# ML estimates for real and hypothetical materials

Task: estimate the ML-G0W0 with spin-orbit coupling result for In2S3Se2 (No. 8).
Answer: predicted energy gap 1.95 eV

Q: What does ML-DFT-HSE06 give for BaTiF6 (barium hexafluorotitanate) (No. 148)?
A: The predicted energy gap is 6.95 eV.

Q: What does ML-DFT-HSE06 give for Rb4Zn3PF13 (No. 36)?
A: The predicted energy gap is 5.34 eV.

Task: estimate the ML-DFT-HSE06 result for SrMgZnMoO6 (No. 147).
Answer: predicted energy gap 3.84 eV

Task: estimate the ML-DD-r2SCANH with spin-orbit coupling result for Hf3WN6 (Ia-3).
Answer: predicted energy gap 1.74 eV

Q: What does ML-DFT-HSE06 give for SrCrSn2F8 (No. 47)?
A: The predicted energy gap is 3.31 eV.

Q: What does ML-DFT-HSE06 give for RbTlZnTiTe4 (No. 23)?
A: The predicted energy gap is 1.66 eV.

Q: What does an ML model of an optimally tuned hybrid give for Ir2O2S (No. 176)?
A: The predicted energy gap is 1.56 eV.

Q: What does ML-DFT-HSE06 give for Ge2Se (No. 194)?
A: The predicted energy gap is 0.00 eV.

Task: estimate the ML-DFT-HSE06 result for Ca7Mn24CuO48 (No. 35).
Answer: predicted energy gap 1.61 eV

Q: What does ML-DD-r2SCANH give for RuSi2O6 (No. 15)?
A: The predicted energy gap is 3.13 eV.

Task: estimate the ML-DFT-HSE06 result for Cs2NaInP2 (No. 72).
Answer: predicted energy gap 1.96 eV

Task: estimate the ML-DFT-HSE06 result for BiPtO4 (No. 14).
Answer: predicted energy gap 0.00 eV

Q: What does ML-DFT-HSE06 give for SnWO4 (tin tungstate) (No. 2)?
A: The predicted energy gap is 2.75 eV.

Task: estimate the ML-DFT-HSE06 result for ordered Pt2Te2.5Se0.5 (No. 12).
Answer: predicted energy gap 0.00 eV

Task: estimate the ML-DFT-HSE06 result for Bi2SbAsP2 (P-6).
Answer: predicted energy gap 0.00 eV

Task: estimate the ML-DFT-HSE06 result for Bi2Pu2Se5 (No. 164).
Answer: predicted energy gap 0.65 eV

Q: What does ML-DFT-HSE06 give for CdIn10SnTe12S6 (No. 1)?
A: The predicted energy gap is 1.48 eV.

Q: What does ML-DFT-HSE06 give for C8H8O3S (No. 14)?
A: The predicted energy gap is 4.14 eV.

Q: What does ML-DFT-HSE06 give for MnHf14ZrO32 (P1)?
A: The predicted energy gap is 3.32 eV.

Task: estimate the ML-DFT-HSE06 result for Na2CaP2O7 (P-1).
Answer: predicted energy gap 6.89 eV

Q: What does ML-DFT-HSE06 give for ZrMo8O26 (No. 2)?
A: The predicted energy gap is 2.83 eV.

Task: estimate the ML-DFT-HSE06 result for SnCr(PO4)2 (No. 146).
Answer: predicted energy gap 2.58 eV

Q: What does an ML model of an optimally tuned hybrid with spin-orbit coupling give for CaLu2O4 (No. 10)?
A: The predicted energy gap is 5.84 eV.